Learned estimates of DFT results for known or invented materials (not simulated directly).

Calculations on NbCrCu2Rh2 (space group P-3m1) with ML-r²SCAN yield a shear sound velocity of 2.75 km s⁻¹.

Calculations on Y2Co2In (space group Immm) with ML-r²SCAN yield an electrical resistivity times electron mean free path (ρ·λ) for transport along the best axis of 15.9 ×10⁻¹⁶ Ω m².

With ML-r²SCAN+rVV10, we obtain for monoclinic potassium nickel neptunium sulfide KNiNp2S4 (space group C2/m, #12) an elastic stiffness constant C44 of 26.2 GPa.

Calculations on monoclinic potassium copper fluoride K2CuF4 (space group C2/m, #12) with ML-r²SCAN shifted to the HSE06 gap yield a theoretical maximum power conversion efficiency of a 0.5 μm thick solar cell from direct absorption of 0.0 %.

Calculations on monoclinic Sr2Sb2O2Se3 (space group C2/m, #12) with ML-r²SCAN shifted to the HSE06 gap yield a theoretical maximum power conversion efficiency of a 0.5 μm thick solar cell from direct absorption of 26.8 %.

With ML-r²SCAN shifted to the HSE06 gap, we obtain for monoclinic lanthanum tungsten nitride LaWN3 (space group P2_1/m, #11) an optical birefringence (λ → ∞) of 0.191.

With ML-r²SCAN, we obtain for monoclinic Mg8Fe2Pt intermetallic (space group C2/m, #12) a figure of merit ρ_0λ of 23.6 ×10⁻¹⁶ Ω m².

Calculations on hexagonal MgZr4C2Bi (space group P-6m2, #187) with ML-r²SCAN yield a real part of the dielectric function at 633 nm of -3.0.

With ML-r²SCAN, we obtain for tetragonal barium magnesium gold germanide BaMg2AuGe (space group I4mm, #107) a B of 51 GPa.

Calculations on monoclinic TaTiMn4Al2 intermetallic (space group C2/m, #12) with ML-r²SCAN yield a volume per atom of 14.5 Å3/atom.

Calculations on orthorhombic Sn12H12DyNaO12 (space group C222_1, #20) with ML-r²SCAN+rVV10 shifted to the HSE06 gap yield a zero-frequency electronic refractive index of 2.17.

Calculations on orthorhombic GaSF (space group Pnnm, #58) with ML-r²SCAN+rVV10 yield a Debye temperature θ_D from the average phonon frequency of 490 K.

Calculations on CaZn2CuSiPSe6 (space group C2) with ML-r²SCAN yield a Poisson ratio of 0.322.

With ML-r²SCAN, we obtain for CuPd6In5 (space group Cmmm) a universal anisotropy of 4.7.

Calculations on monoclinic TlH28C19N11O10 (space group P2/c, #13) with ML-r²SCAN+rVV10 shifted to the HSE06 gap yield a zero-frequency electronic refractive index of 1.75.

With ML-r²SCAN+rVV10, we obtain for (C2Li6OS)(CLiBr3) (space group Cc) a K/G of 2.21.

With ML-r²SCAN+rVV10 shifted to the HSE06 gap, we obtain for TlYTe2 (space group I4/mcm) a c-axis refractive index at 589 nm of 3.93.

Calculations on CoSn2 on InAlAs2(110) with ML-r²SCAN with HSE06 band edges (remark: this method failed a lab check) yield an E_F − E_v at the interface of 0.75 eV.

With ML-r²SCAN, we obtain for triclinic Sr3Li4CaB4O12 (space group P-1, #2) a predicted direct gap E_g^dir of 5.34 eV.

With ML-r²SCAN+rVV10, we obtain for amorphous (TeO2)0.76(HfO2)0.17(WO3)0.07 (remark: a learned potential made the glass) a mean nearest-neighbour bond distance of 1.987 Å.

With ML-r²SCAN, we obtain for Ni8Au (space group I4/mmm) a hyperbolic bandwidth of 0.000 eV.

With ML-r²SCAN+rVV10, we obtain for molybdenum dioxide (100) covered by bismuth (0001) (remark: this method failed a lab check) an angle of contact of 44 deg.

Calculations on tetragonal MgAl2Ir3Rh2 intermetallic (space group P4/mmm, #123) with ML-r²SCAN yield an interband ε_2 at 0.5 eV of 39.9.

With ML-r²SCAN, we obtain for rhombohedral indium gallium copper fluoride In2Ga3CuF18 (space group R-3m, #166) a lattice vibrational free energy at 298 K of 22 meV atom⁻¹.